Approximate values from a learned model for real and hypothetical materials (not calculations):

When Y5Sb4Te (P63/mmc) is calculated with ML-r2SCAN+rVV10, the imaginary part of the interband dielectric function at 2 eV is 9.8. We ran ML-r2SCAN meta-GGA on Nb2Ir2La2C (C2/m) and found that its imaginary part of the interband dielectric function at 2 eV is 18.7. We ran ML-r2SCAN meta-GGA on La4Co2Rh (I-42d) and found that its imaginary part of the interband dielectric function at 2 eV is 27.4. When PtNiMn2 (Amm2) is calculated with ML-r2SCAN meta-GGA, the imaginary part of the interband dielectric function at 2 eV is 31.1. We ran ML-r2SCAN meta-GGA on RhTiP (Pnma) and found that its imaginary part of the interband dielectric function at 2 eV is 26.7. When GaIrCo6 (Pm-3) is calculated with ML-r2SCAN meta-GGA, the imaginary part of the interband dielectric function at 2 eV is 25.4. When Zr6Si3Ni8Sb3 (P2) is calculated with ML-r2SCAN meta-GGA, the imaginary part of the interband dielectric function at 2 eV is 21.8. When YGaAl (I4/mmm) is calculated with ML-r2SCAN meta-GGA, the imaginary part of the interband dielectric function at 2 eV is 18.9. We ran ML-r2SCAN meta-GGA on RhCo3Sc4 (Pmmm) and found that its imaginary part of the interband dielectric function at 2 eV is 16.2. We ran ML-r2SCAN meta-GGA on Bi3InPd4La2 (Pm-3) and found that its imaginary part of the interband dielectric function at 2 eV is 16.1. We ran ML-r2SCAN meta-GGA on Pt3CuTi2 (P3m1) and found that its imaginary part of the interband dielectric function at 2 eV is 20.4. When Rh3Pd7In2Sc3Y11 (P4/mmm) is calculated with ML-r2SCAN meta-GGA, the imaginary part of the interband dielectric function at 2 eV is 11.7. When V3Zr3Pu2B4 (P4/mmm) is calculated with ML-r2SCAN meta-GGA, the imaginary part of the interband dielectric function at 2 eV is 22.6. When Al12In4Te7Pt16N (I-4) is calculated with ML-r2SCAN meta-GGA, the imaginary part of the interband dielectric function at 2 eV is 15.8. When Pt4Fe2Y (I4/mmm) is calculated with ML-r2SCAN meta-GGA, the imaginary part of the interband dielectric function at 2 eV is 24.5. We ran ML-r2SCAN meta-GGA on ZnPd3Mn4 (Pmmm) and found that its imaginary part of the interband dielectric function at 2 eV is 20.1. When ZrMgBi (P4/nmm) is calculated with ML-r2SCAN meta-GGA, the imaginary part of the interband dielectric function at 2 eV is 20.2. When ZrAuGe (P-62m) is calculated with ML-r2SCAN meta-GGA, the imaginary part of the interband dielectric function at 2 eV is 20.8. When Al3MgSr (Pm-3m) is calculated with ML-r2SCAN meta-GGA, the imaginary part of the interband dielectric function at 2 eV is 29.7. We ran ML-r2SCAN meta-GGA on GaAuZr6 (Pm-3) and found that its imaginary part of the interband dielectric function at 2 eV is 24.8. We ran ML-r2SCAN meta-GGA on Pd4Cu5Sr2 (Fmmm) and found that its imaginary part of the interband dielectric function at 2 eV is 16.4. When CoLa4Si (C2/c) is calculated with ML-r2SCAN meta-GGA, the imaginary part of the interband dielectric function at 2 eV is 22.0. When BiHf2As (P63/mmc) is calculated with ML-r2SCAN meta-GGA, the imaginary part of the interband dielectric function at 2 eV is 15.9. When InTc2Ca (Fm-3m) is calculated with ML-r2SCAN meta-GGA, the imaginary part of the interband dielectric function at 2 eV is 19.5.